Estimates for ideal, clean interfaces

Pm-3m ZrRu(110) grown on Pbcn W$_{2}$C(010) by ML-r2SCAN+rVV10 -> work of separation W$_{sep}$ 4.63 J/m2
P63/mcm Hf5Si3(10-10) on Pnma LaInO3(100) by ML-r2SCAN+rVV10 (remark: this method failed a lab check: work of separation) -> work of separation W$_{sep}$ 3.49 J/m2
Fddd TiGe$_{2}$(111) grown on P4/mmm MnPt(001) by ML-r2SCAN+rVV10 -> work of separation W$_{sep}$ 3.08 J/m2
P63/mmc Hf(0001) on Pm-3m LiTl(110) by ML-r2SCAN+rVV10 -> work of separation W$_{sep}$ 2.34 J/m2
P-6m2 WC(10-10) on Cmcm Ta3N5(023) by ML-r2SCAN+rVV10 (remark: this method failed a lab check: work of separation) -> work of separation W$_{sep}$ 2.24 J/m2
Pm-3m NbIr$_{3}$(111) grown on P3$_{1}$21 AlPO$_{4}$(0001) by ML-r2SCAN+rVV10 (remark: this method failed a lab check: work of separation) -> work of separation W$_{sep}$ 1.96 J/m2
I4/mcm Ta$_{2}$Si(101) grown on Fm-3m HoN(100) by ML-r2SCAN+rVV10 (remark: this method failed a lab check: work of separation) -> work of separation W$_{sep}$ 2.6 J/m2
P4/mmm CuAu(110) on Fm-3m Au(110) by ML-r2SCAN+rVV10 -> work of separation W$_{sep}$ 2.59 J/m2
Fm-3m DyH$_{2}$(110) grown on Fm-3m VN(100) by ML-r2SCAN+rVV10 -> work of separation W$_{sep}$ 1.76 J/m2
Pm-3m MgAu(110) on Pnma Ca3SiO(100) by ML-r2SCAN+rVV10 (remark: this method failed a lab check: work of separation) -> work of separation W$_{sep}$ 1.09 J/m2
Pbcn W$_{2}$C(101) grown on P-6m2 NbN(10-12) by ML-r2SCAN+rVV10 -> work of separation W$_{sep}$ 4.97 J/m2
P-3m1 Ta$_{2}$C(0001) grown on R3c BiAlO$_{3}$(11-20) by ML-r2SCAN+rVV10 (remark: this method failed a lab check: work of separation) -> work of separation W$_{sep}$ 3.81 J/m2
Fm-3m YPo(100) grown on F-43m GaSb(100) by ML-r2SCAN+rVV10 (remark: this method failed a lab check: work of separation) -> work of separation W$_{sep}$ 1.09 J/m2
P6$_{2}$22 NbGe$_{2}$(10-10) grown on Pm-3m ScPt(110) by ML-r2SCAN+rVV10 -> work of separation W$_{sep}$ 2.52 J/m2
I4/m Nb$_{5}$Te$_{4}$(100) grown on P4/nmm LaOF(100) by ML-r2SCAN+rVV10 (remark: this method failed a lab check: work of separation) -> work of separation W$_{sep}$ 0.26 J/m2
P-6m2 TaN(10-10) grown on Pm-3m KMgF$_{3}$(100) by ML-r2SCAN+rVV10 (remark: this method failed a lab check: work of separation) -> work of separation W$_{sep}$ 1.11 J/m2